Formula & Symmetry & Case & Functional & Remark & Transition level above valence band (+1/0) [eV] \\
\hline
Nb3N5 & C2/c & Se on N's site & ML-DD-RSH-CAM & further charges may be stable & 2.07 \\
monoclinic Ge2SeS & P21/m, monoclinic & N substitutional on S & ML-HSE & further charges may be stable & 0.13 \\
trigonal CeGdO2S & P3m1, trigonal & Zr substitutional on S & ML-r²SCAN with HSE06 band edges & further charges may be stable & 1.42 \\
monoclinic Ba2InFeO5 & P21/c, monoclinic & S substitutional on O & ML-HSE & further charges may be stable & 0.74 \\
tetragonal Zn2TeSe & P-4m2, tetragonal & F substitutional on Te & ML-HSE & further charges may be stable & 1.60 \\
Zr2ON2 & I4/mmm & interstitial Zr & ML-HSE & further charges may be stable & 2.62 \\
tetragonal AgGaS2 & I-42d, tetragonal & Ga monovacancy & ML-r²SCAN with HSE06 band edges & further charges may be stable & 0.64 \\
aragonite-type PrBO3 & - & Zr substitutional on Pr & ML-r²SCAN with HSE06 band edges & further charges may be stable; 4f levels left out & 4.87 \\
K6Na3GaSb4 & P63/mmc & N on Sb's site & ML-HSE & further charges may be stable & 0.47 \\
hexagonal CdSe & P63mc, hexagonal & Ho substitutional on Cd & ML-HSE & further charges may be stable; 4f levels left out & 1.57 \\
tetragonal Li2InAlS4 & I-4, tetragonal & Li self-interstitial & ML-HSE & further charges may be stable & 3.67 \\
tetragonal InAlSb2 & P-4m2, tetragonal & Si substitutional on Al & ML-DD-RSH-CAM & further charges may be stable & 1.24 \\